Estimated by a model fitted to DFT

baddeleyite (zirconia), nearest-neighbor Al(Zr)–Zn(Zr) pair / ML-hybrid DFT (HSE06) / binding energy ((Al(Zr)–Zn(Zr))²⁺ from Al(Zr)⁺ + Zn(Zr)⁺, energy cost of separating the pair) 1.01 eV
diamond-cubic germanium in Fd-3m, interstitial Ga (Gaᵢ) diffusion, 1- charge state / ML-estimated DFT (r2SCAN) / migration barrier 0.7 eV
polar orthorhombic hafnium oxide in Pca2₁, nearest-neighbor Lu(Hf)–N(O) pair / estimated hybrid DFT (HSE06) / binding energy (Fermi level in the middle of the gap, energy cost of separating the pair) -0.39 eV
hexagonal lanthanum oxide, nearest-neighbor Ga(La)–V(La) pair / estimated hybrid DFT (HSE06) / binding energy ((Ga(La)–V(La))⁰ from Ga(La)⁰ + V(La)⁰, energy cost of separating the pair) 0.51 eV
rock-salt titanium nitride in Fm-3m, V(Ti)-mediated O(Ti) diffusion / ML-estimated DFT (r2SCAN) / migration barrier 4.12 eV
beta-Si3N4 in P63/m, As on N's site next to Ta on Si's site / ML-predicted hybrid DFT (HSE06) (remark: shallow levels aren't counted) / E_CBM - E(2-/3-) 0.36 eV
wurtzite aluminum nitride in P6₃mc, interstitial Ru (Ruᵢ) diffusion, neutral charge state / ML-estimated hybrid DFT (HSE06) / migration barrier 1.52 eV
zincite (zinc oxide), nearest-neighbor F(O)–P(O) pair / surrogate hybrid DFT (HSE06) (remark: shallow levels aren't counted) / E(+/0) - E_VBM 1.04 eV